1. a-Al₀.₆Ge₀.₄O₁.₇ deposited on WS₂ monolayer: ML-r²SCAN with hybrid band edges (remark: a learned potential made the glass; this method failed a lab check) electron injection barrier 0.85 eV
2. C-doped Ru at 900 K: ML-r²SCAN free energy of grain boundary segregation -1.03 eV
3. amorphous Mg₀.₇₈Zr₀.₂₂O₁.₂₂: ML-r²SCAN with HSE06's shift (remark: a learned potential made the glass; this method failed a lab check) predicted Tauc-plot optical bandgap 5.07 eV
4. Er₄AlSe₃ (No. 21): ML-r²SCAN bulk modulus K 77 GPa
5. amorphous Ga₀.₈₁Zr₀.₁₉O₁.₅₉₅: ML-r²SCAN+rVV10 (remark: a learned potential made the glass) modulus of elasticity 119 GPa
6. amorphous Al₀.₆₃Si₀.₁₉Ge₀.₁₂Ca₀.₀₆OxNy (N/(N+O) = 0.17): ML-r²SCAN with HSE06's shift (remark: a learned potential made the glass; this method failed a lab check) predicted Tauc-plot optical bandgap 4.81 eV
7. Cs₃Li₂CuSeTe₂ (No. 59): ML-r²SCAN electronic dielectric permittivity ε_el (r2SCAN meta-GGA) 4.53
8. InB₃O₆ (No. 146), (112̄0)-oriented surface: ML-r²SCAN surface energy per unit area 0.81 J/m2
9. a-Zn₀.₈Ca₀.₂O deposited on GaN: ML-r²SCAN with hybrid band edges (remark: a learned potential made the glass; this method failed a lab check) electron injection barrier -0.38 eV
10. C₅H₆ClN₃O₂ (No. 2): ML-r²SCAN+rVV10 conduction-band effective mass 6.0 mₑ
11. Rb₂NaAl₃F₁₂ (No. 11): ML-r²SCAN (remark: without LO-TO splitting) highest-frequency Γ mode without LO–TO splitting 735 cm-1
12. Tc₅Co₂ (No. 166): ML-r²SCAN formation energy from the elements 0.10 eV atom⁻¹